Machine-learning estimates for possibly hypothetical materials (not calculations):

CoSi2 on N-terminated diamond(110) by ML-DFT (r2SCAN) -> areal energy density of the interface 5.07 J m-2
SrMg2P2 [P-3m1], substitutional Li impurity at the Mg site (Li_Mg) by ML-r2SCAN+rVV10 with HSE06 band edges (remark: further charges may be stable) -> (0/1-) acceptor level above the valence band 0.14 eV
ScHf4N5 [R-3m], (10-11) slab by ML-DFT (r2SCAN) -> work function Φ 3.31 eV
Sr2Ir2Ge [Immm], (103) slab by ML-DFT (r2SCAN) -> surface energy per unit area 0.86 J m-2
C13H19ClO4 [P2_1] by ML-r2SCAN+rVV10 -> ΔHf -0.29 eV atom⁻¹
KNbOBr2Cl2 [C2] by ML-r2SCAN+rVV10 -> ΔHf -1.90 eV atom⁻¹
cubic Sc3InN (110)/hexagonal TaB2 (10-11) junction, coincidence cell 2 by ML-r2SCAN+rVV10 (remark: this method failed a lab check) -> interfacial work of separation 2.57 J m-2
non-crystalline Ta0.54Zr0.31Ti0.15O2.27 by ML-r2SCAN+rVV10 (remark: a learned potential made the glass) -> formation energy per atom (E_form) -3.25 eV atom⁻¹
K2Mg4BO2F9 [Cc] by ML-DFT (r2SCAN) -> hole effective mass 17.7 m_e
Re(0001) on B-ended NbB2(0001) (aluminium diboride structure) by ML-r2SCAN+rVV10 (remark: this method failed a lab check) -> interfacial work of separation 5.01 J m-2
hexagonal V2AlC (10-10)/cubic BaMoO3 (110) junction by ML-r2SCAN+rVV10 (remark: this method failed a lab check) -> interfacial work of separation 1.52 J m-2
Ba2ZnSi2O7 [C2/c], substitutional Cu impurity at the Ba site (Cu_Ba), in the growth that favours it most by ML-r2SCAN with HSE06 band edges (remark: further charges may be stable) -> formation energy (EF = Eg/2) 1.52 eV
ordered W1.5Mo0.5SeO3 [P-6m2] by ML-hybrid DFT (HSE06) -> ion-clamped dielectric constant 8.8
Ca6Ag5O15 [P21] by ML-r2SCAN+U -> effective mass of electrons 10.5 m_e
Cu2CdGeSe4 [I-42m], substitutional P impurity at the Ge site (P_Ge) by ML-hybrid DFT (HSE06) (remark: further charges may be stable) -> (1+/0) donor level above the valence band 0.85 eV
Nb3Sb in contact with CdTe (110) by ML-r2SCAN with HSE06 band edges (remark: this method failed a lab check) -> electron injection barrier 0.18 eV